# ML estimates for possibly hypothetical materials (not calculations)

Formula, Method, Unrelaxed W_sep [J/m²]
ML ZrS₂ in contact with Cd(0001), ML-r²SCAN+rVV10, 0.59